Estimates, from a fitted model

For each compound: ML-estimated formation enthalpy [eV atom⁻¹]; ML-estimated volume per atom V₀ [Å³]
SiAu, -0.05 17.62
orthorhombic VNi [Pnma, No. 62], -0.14 12.19
MgH6SeO7, -1.32 9.52
BaAsBr5, -1.34 34.0
CuSi2, 0.00 15.55
Zn2F5, -2.37 11.90
B3Te4F, -0.26 24.8
hexagonal CaIn5 [P6/mmm, No. 191], -0.28 26.5
Rb3MoN3, -0.46 22.5
HfAl0.78Zn2.22, -0.39 16.44
orthorhombic BaCr2S4 [Pnma, No. 62], -1.38 20.6
Pb2S9, -0.18 24.7
Ag2MoO3, -1.18 13.30
Cs11Tl6F29, -2.48 21.5
Cs3Zn2Br5Cl2, -1.77 35.2
Sr3Ta2S8, -1.72 23.2
NiPt3, -0.05 14.11
Sn5B, 0.01 23.7
VB3, -0.54 7.86
Pt2Rh3, -0.02 14.29
F17Nb3Zn, -3.11 14.12
Ca2CuTe2SeO12, -1.69 13.10
GeO, -1.41 15.04
cubic TiPt2 [Fd-3m, No. 227], -0.82 15.28